ML estimates (not first-principles results).

Crystal; Theory; Remark; Result
lead titanate/Sr0.5Ba0.5TiO3 heterojunction, strained to SrTiO3 (001); an ML model of a dielectric-dependent hybrid + spin-orbit coupling; this method failed a lab check; conduction band offset (Ba0.5Sr0.5TiO3 relative to PbTiO3) 0.0 eV
Ca0.5Sr0.5TiO3/Pb0.5Ba0.5TiO3 heterojunction, strained to GdScO3 (001); an ML model of a dielectric-dependent hybrid + spin-orbit coupling; this method failed a lab check; conduction band offset (Ba0.5Pb0.5TiO3 relative to Sr0.5Ca0.5TiO3) -0.3 eV
LaY0.75Sc0.25O3/BiIn0.75Sc0.25O3 heterojunction, strained to K0.5Na0.5NbO3 (001); an ML model of a dielectric-dependent hybrid + spin-orbit coupling; this method failed a lab check; conduction band offset (BiSc0.25In0.75O3 relative to LaSc0.25Y0.75O3) -2.2 eV
β-Ga2O3/β-Ga1.75Al0.25O3 heterojunction, strained to β-Al1.25Ga0.75O3 (−201); an ML model of a dielectric-dependent hybrid + spin-orbit coupling; this method failed a lab check; conduction band offset (β-Al0.25Ga1.75O3 relative to β-Ga2O3) 0.2 eV
AgNb0.75Ta0.25O3/potassium niobate heterojunction, strained to AgTa0.25Nb0.75O3 (001); an ML model of a dielectric-dependent hybrid + spin-orbit coupling; this method failed a lab check; conduction band offset (KNbO3 relative to AgTa0.25Nb0.75O3) -0.2 eV
lanthanum scandate/SrSn0.5Zr0.5O3 heterojunction, strained to BaZr0.5Sn0.5O3 (001); an ML model of a dielectric-dependent hybrid + spin-orbit coupling; this method failed a lab check; conduction band offset (SrZr0.5Sn0.5O3 relative to LaScO3) -0.1 eV
potassium niobate/Bi0.5La0.5InO3 heterojunction, strained to KTaO3 (001); an ML model of a dielectric-dependent hybrid + spin-orbit coupling; this method failed a lab check; conduction band offset (La0.5Bi0.5InO3 relative to KNbO3) 1.8 eV
calcium stannate/PbGe0.75Ti0.25O3 heterojunction, strained to PbTiO3 (001); an ML model of a dielectric-dependent hybrid + spin-orbit coupling; this method failed a lab check; conduction band offset (PbTi0.25Ge0.75O3 relative to CaSnO3) -0.7 eV
Bi0.5La0.5GaO3/Ba0.5Sr0.5Hf0.25Ti0.75O3 heterojunction, strained to SrTiO3 (001); an ML model of a dielectric-dependent hybrid + spin-orbit coupling; this method failed a lab check; conduction band offset (Ba0.5Sr0.5Hf0.25Ti0.75O3 relative to La0.5Bi0.5GaO3) -1.2 eV
lead titanate/AgSb0.75Ta0.25O3 heterojunction, strained to Ba0.5Sr0.5Hf0.75Ti0.25O3 (001); an ML model of a dielectric-dependent hybrid + spin-orbit coupling; this method failed a lab check; conduction band offset (AgTa0.25Sb0.75O3 relative to PbTiO3) -1.0 eV
calcium stannate/lanthanum scandate heterojunction, strained to Ba0.5Sr0.5HfO3 (001); an ML model of a dielectric-dependent hybrid + spin-orbit coupling; this method failed a lab check; conduction band offset (LaScO3 relative to CaSnO3) 2.4 eV
KNb0.5Ta0.5O3/BiY0.5Al0.5O3 heterojunction, strained to SrSnO3 (001); an ML model of a dielectric-dependent hybrid + spin-orbit coupling; this method failed a lab check; conduction band offset (BiAl0.5Y0.5O3 relative to KTa0.5Nb0.5O3) 0.7 eV
lanthanum gallate/LaGa0.5Al0.5O3 heterojunction, strained to BaZr0.75Ti0.25O3 (001); an ML model of a dielectric-dependent hybrid + spin-orbit coupling; this method failed a lab check; conduction band offset (LaAl0.5Ga0.5O3 relative to LaGaO3) 0.1 eV
NaTaO3/SrZr0.25Ti0.75O3 on SrHf0.5Sn0.5O3(001); an ML model of a dielectric-dependent hybrid + spin-orbit coupling; this method failed a lab check; conduction band offset (SrZr0.25Ti0.75O3 relative to NaTaO3) -0.2 eV
Ag0.5K0.5SbO3/strontium hafnate heterojunction, strained to La0.5Y0.5Ga0.75In0.25O3 (001); an ML model of a dielectric-dependent hybrid + spin-orbit coupling; this method failed a lab check; conduction band offset (SrHfO3 relative to K0.5Ag0.5SbO3) 3.9 eV
Sr0.5Ba0.5ZrO3/strontium zirconate heterojunction, strained to K0.5Ag0.5TaO3 (001); an ML model of a dielectric-dependent hybrid + spin-orbit coupling; this method failed a lab check; conduction band offset (SrZrO3 relative to Ba0.5Sr0.5ZrO3) 0.3 eV